Neural-network predictions.

We ran ML-r2SCAN+D3 on amorphous GaGeTeS (atomic ratio Ga:Ge:Te:S = 12:7:61:20) (remark: a learned potential made the glass) and found that its per-atom formation energy is -0.13 eV per atom.
We ran ML-r2SCAN on amorphous Si50Y39La11 oxynitride with 11% N (remark: a learned potential made the glass) and found that its per-atom formation energy is -3.16 eV per atom.
We ran ML-r2SCAN+D3 on amorphous GeSbSe (atomic ratio Ge:Sb:Se = 7:21:72) (remark: a learned potential made the glass) and found that its per-atom formation energy is -0.10 eV per atom.
When amorphous Mg71Y24Ta5 oxide is calculated with ML-r2SCAN (remark: a learned potential made the glass), the per-atom formation energy is -3.00 eV per atom.
When amorphous Ti₂₄.₇Ga₇.₅Ta₂.₁O₆₅.₈ is calculated with ML-r2SCAN (remark: a learned potential made the glass), the per-atom formation energy is -2.66 eV per atom.
We ran ML-r2SCAN on amorphous Ga₃₃.₃Sc₄.₈Ti₁.₆O₆₀.₃ (remark: a learned potential made the glass) and found that its per-atom formation energy is -2.42 eV per atom.
When amorphous As82Al18 oxide is calculated with ML-r2SCAN (remark: a learned potential made the glass), the per-atom formation energy is -2.05 eV per atom.
We ran ML-r2SCAN+D3 on amorphous GaGeTeS (atomic ratio Ga:Ge:Te:S = 11:16:18:55) (remark: a learned potential made the glass) and found that its per-atom formation energy is -0.28 eV per atom.
We ran ML-r2SCAN on amorphous As84Al16 oxynitride with 20% N (remark: a learned potential made the glass) and found that its per-atom formation energy is -1.71 eV per atom.
When amorphous As30Sb19Mg5Te46 is calculated with ML-r2SCAN+D3 (remark: a learned potential made the glass), the per-atom formation energy is 0.01 eV per atom.
We ran ML-r2SCAN on amorphous Si–Sc–Ta–O–N (29.5 at.% Si, 3.2 at.% Sc, 2.5 at.% Ta, 55.2 at.% O and 9.7 at.% N) (remark: a learned potential made the glass) and found that its per-atom formation energy is -2.63 eV per atom.
We ran ML-r2SCAN on amorphous Si₂₁.₄Al₁₄.₃O₆₄.₃ (remark: a learned potential made the glass) and found that its per-atom formation energy is -2.97 eV per atom.
When amorphous Mg51Si49 oxynitride with 24% N is calculated with ML-r2SCAN (remark: a learned potential made the glass), the per-atom formation energy is -2.44 eV per atom.
When amorphous Ge9Sb9Te26Se56 is calculated with ML-r2SCAN+D3 (remark: a learned potential made the glass), the per-atom formation energy is -0.05 eV per atom.
When amorphous GeSbSe (atomic ratio Ge:Sb:Se = 24:3:73) is calculated with ML-r2SCAN+D3 (remark: a learned potential made the glass), the per-atom formation energy is -0.13 eV per atom.
When amorphous Si–Y–O–N (24.3 at.% Si, 11.4 at.% Y, 61 at.% O and 3.2 at.% N) is calculated with ML-r2SCAN (remark: a learned potential made the glass), the per-atom formation energy is -3.08 eV per atom.
We ran ML-r2SCAN+D3 on amorphous GeSeS (atomic ratio Ge:Se:S = 25:38:37) (remark: a learned potential made the glass) and found that its per-atom formation energy is -0.16 eV per atom.
We ran ML-r2SCAN+D3 on amorphous GeSiSbSeS (atomic ratio Ge:Si:Sb:Se:S = 20:5:4:9:62) (remark: a learned potential made the glass) and found that its per-atom formation energy is -0.26 eV per atom.
When amorphous AsSbSe (atomic ratio As:Sb:Se = 37:12:51) is calculated with ML-r2SCAN+D3 (remark: a learned potential made the glass), the per-atom formation energy is -0.04 eV per atom.
We ran ML-r2SCAN+D3 on amorphous GaGeSbS (atomic ratio Ga:Ge:Sb:S = 14:16:20:50) (remark: a learned potential made the glass) and found that its per-atom formation energy is -0.31 eV per atom.
We ran ML-r2SCAN on Si-Al-Ti-O glass (cation ratio Si:Al:Ti = 83:10:7) (remark: a learned potential made the glass) and found that its per-atom formation energy is -2.94 eV per atom.
We ran ML-r2SCAN on amorphous Si–Y–O–N (20.2 at.% Si, 17.2 at.% Y, 55 at.% O and 7.5 at.% N) (remark: a learned potential made the glass) and found that its per-atom formation energy is -3.10 eV per atom.
When amorphous Y₁₉.₇Al₁₃.₄Ti₃.₁Sc₃.₁O₆₀.₆ is calculated with ML-r2SCAN (remark: a learned potential made the glass), the per-atom formation energy is -3.46 eV per atom.
We ran ML-r2SCAN on amorphous Si95Ti5 oxynitride with 23% N (remark: a learned potential made the glass) and found that its per-atom formation energy is -2.41 eV per atom.